Task: estimate the ML-r²SCAN+rVV10 with HSE06 band edges result for Fm-3m HoS(100) on F-43m ZnS(100) (remark: this method failed a lab check; 4f levels left out).
Answer: hole Schottky barrier 2.75 eV